Neural-network predictions for known or invented materials (not first-principles results).

We ran ML-r2SCAN+U on MgZnCo2F8 (Cmmm) and found that its zero point energy is 52 meV/atom.